Within ML-r2SCAN, a dilute Sc solute in Au (Fm-3m) is found to have an enthalpy of solution from the pure element of -2.5 eV. ZnAg4 (I4/mmm, No. 139) was studied in ML-r2SCAN, where its ρ(300 K) equals 3.5 μΩ-cm. Within ML-r2SCAN, YNi6HgBi4 (P-1) is found to have an estimated bandgap energy of 0.0 eV. Within ML-r2SCAN+rVV10 with HSE06 band edges, P21/c MoO2 (10-1) on top of P63mc AlN (11-20), coincidence cell 2 (remark: this method failed a lab check) is found to have an n-type Schottky barrier of 3.4 eV. Within ML-r2SCAN, a-Al32.6Ge8.1O47.4N11.9 (remark: a learned potential made the glass) is found to have a low-frequency dielectric constant of 9. LaSnSb4 (F-43m) was studied in ML-r2SCAN, where its formation enthalpy equals -0.4 eV per atom. MgNi4Zn8 (P42mc, No. 105) was studied in ML-r2SCAN, where its formation enthalpy equals -0.2 eV per atom. Within ML-BEEF-vdW, on RPBE's structures, the Au2TiTa (110) surface (Fm-3m, No. 225) is found to have an adsorption energy ΔE_H calculated with the BEEF-vdW functional of -0.5 eV. Within ML-r2SCAN, the Y2CoSi3 (10-13) surface (P6/mmm, No. 191) is found to have a work function of 3.7 eV. the Pd2Pt2Cu (0001) surface (P-3m1, No. 164) was studied in ML-r2SCAN, where its work function equals 5.4 eV. Within ML-r2SCAN+U+rVV10, NaTlNiCl6 (P-42c, No. 112) is found to have a m_h* of 5 mₑ. an Y (0001) contact to 1L-PtTe2 was studied in ML-r2SCAN+rVV10 with HSE06 band edges (remark: this method failed a lab check), where its n-type Schottky barrier equals 1.0 eV. Within ML-r2SCAN, KBi4F13 (I-4) is found to have an estimated bandgap energy of 5.8 eV. Within ML-r2SCAN, a-Zn-Ga-Hf-O (cation ratio Zn:Ga:Hf = 43:31:26) (remark: a learned potential made the glass) is found to have a low-frequency dielectric constant of 14. Within ML-r2SCAN, Zn and W on each other's sites in Ba3Zn2W2C8N12 (I4/mcm) (charge: 0) is found to have a formation energy of a close antisite pair of 3.5 eV. Within ML-r2SCAN+rVV10, the CoNi2Te2 homobilayer (remark: this method failed a lab check) is found to have an interlayer separation energy of 0.44 J m-2. Within ML-r2SCAN+rVV10, the Pna21 MgGeN2 (100)/P42/mnm SnO2 (100) interface (remark: this method failed a lab check) is found to have a work of interfacial separation of 2.3 J m-2. Within ML-r2SCAN, CuAmOS (P4/nmm, No. 129) is found to have a bare plasma frequency ω_pl of 1.0 eV. Within ML-r2SCAN+rVV10, TbAgSnTe3 (Cmcm) is found to have an electron effective mass m* of 0.4 mₑ. W3MnN (P4/mbm, No. 127) was studied in ML-r2SCAN, where its shear modulus G equals 142 GPa. A native Si interstitial in barium orthosilicate (Ba2SiO4) (Cmc21, No. 36) (in the growth that favours it most) was studied in ML-r2SCAN with HSE06 band edges (remark: further charges may be stable), where its formation energy ΔE_f with the Fermi level at the center of the bandgap equals 3.2 eV. Within ML-r2SCAN, amorphous In46Ge41Mo10Hf3 oxide (remark: a learned potential made the glass) is found to have a low-frequency dielectric constant of 13. Cmcm CrB (010) on top of F-43m VFeSb (110) was studied in ML-r2SCAN+rVV10 with HSE06 band edges (remark: this method failed a lab check), where its n-type Schottky barrier equals 0.7 eV. Within ML-HSE06 with spin–orbit coupling, the In0.0625Al0.625Ga0.3125N/In0.0625Al0.9375N interface, coherently strained to (10−10)-oriented ZnO (remark: this method failed a lab check) is found to have a CBO (In0.0625Al0.9375N relative to In0.0625Al0.625Ga0.3125N) of 0.4 eV. Within ML-r2SCAN, ZrNiRuAl (F-43m, No. 216) is found to have an estimated bandgap energy of 0.0 eV. YAgTh2Te6 (P21/c) was studied in ML-r2SCAN, where its m_h* equals 0.6 mₑ. the Ti2In5–InAlAs2 (110) interface was studied in ML-r2SCAN with HSE06 band edges (remark: this method failed a lab check), where its n-type Schottky barrier equals 0.5 eV. a-SiO2/(Sm,Pr)O_x/a-HfO2 (Sm:Pr = 50:50 in the interlayer) was studied in ML-r2SCAN (remark: a learned potential made the glass; this method failed a lab check; the HfO2 is largely crystalline), where its ΔV_th equals -0.56 V. Within ML-r2SCAN with HSE06 band edges, a H-site vacancy in C13H14Co (Pc, No. 7) (in the growth that favours it most) (remark: further charges may be stable) is found to have a formation energy ΔE_f with the Fermi level at the center of the bandgap of 1.5 eV. the Tm5AsS4 (101) surface (Immm, No. 71) was studied in ML-r2SCAN+rVV10, where its surface energy σ equals 1.0 J m-2. The (01-11) surface of Mg2Sb3(BF4)4F9 (P3) (from the bulk band edges) was studied in ML-r2SCAN, where its ionisation energy equals 8.6 eV. Within ML-HSE06, the Rb2CdO2 (101) surface (I4/mmm, No. 139) (from the bulk band edges) is found to have an ionisation energy of 3.6 eV.